Approximate values from a learned model for real and hypothetical materials (not calculations)

With ML-r2SCAN, we obtain for ZrMnO4 (C2/m, #12) a CBM effective mass of 2.11 mₑ.
Calculations on Gd3Tl4Sb5Os8NCl11 (Cc, #9) with ML-r2SCAN yield a CBM effective mass of 1.87 mₑ.
With ML-r2SCAN+rVV10, without spin-orbit coupling, over all directions, we obtain for Li2CoGeS4 (Pmn21) a CBM effective mass of 4.7 mₑ.
Calculations on AgMgAlSe3 (Cm, #8) with ML-r2SCAN+rVV10, without spin-orbit coupling, over all directions yield a CBM effective mass of 0.202 mₑ.
With ML-r2SCAN+rVV10, we obtain for Hf6H10N8O5 (P-1, #2) a CBM effective mass of 1.84 mₑ.
Calculations on Cr2Ti6O15 (P-1, #2) with ML-r2SCAN+U yield a CBM effective mass of 3.2 mₑ.
Calculations on Y6Mg3Be6Zn5S23 (P1, #1) with ML-r2SCAN+rVV10 yield a CBM effective mass of 1.03 mₑ.
With ML-r2SCAN+rVV10, we obtain for MgAl2Se4 (I-4) a CBM effective mass of 0.29 mₑ.
Calculations on Cu2MgSnSe2S2 (C2, #5) with ML-r2SCAN+rVV10 yield a CBM effective mass of 0.126 mₑ.
With ML-r2SCAN, we obtain for TlF2 (I4/mmm, #139) a CBM effective mass of 0.84 mₑ.
With ML-r2SCAN+rVV10, we obtain for MgLaAgS3 (P21/m) a CBM effective mass of 0.60 mₑ.
Calculations on Ti3TcO8 (R3m) with ML-r2SCAN yield a CBM effective mass of 2.74 mₑ.